Task: estimate the ML-r²SCAN+rVV10 result for orthorhombic CaLa2Se4 in Pnma.
Answer: cohesive energy 5.3 eV atom⁻¹

Q: What does ML-r²SCAN+U shifted to the HSE06 gap give for LiSrVF6 in P21?
A: The theoretical maximum power conversion efficiency of a 0.5 μm thick solar cell from direct absorption is 0 %.

Task: estimate the ML-r²SCAN result for trigonal MnNi2Se3 in P-3m1.
Answer: net magnetization 0.00 μ_B/atom

Task: estimate the ML-r²SCAN result for rhombohedral CaLaGa2Fe5Co24 in R-3m.
Answer: optical reflectivity R at 550 nm 59 %

Q: What does ML-r²SCAN give for tetragonal Nb2AgGa2 in P4/mbm?
A: The ρ is 8.7 g/cc.

Q: What does ML-r²SCAN give for triclinic C15H9NO3 in P-1?
A: The sub-gap reflectivity R is 0.09.

Task: estimate the ML-r²SCAN+rVV10 result for monoclinic (PH4)2ZnF4 in P21/c.
Answer: shear wave velocity 2.2 km/s

Task: estimate the ML-r²SCAN result for orthorhombic Cu5AlP2 in Immm.
Answer: minimum principal-axis bare plasma energy ħω_p,min 4.9 eV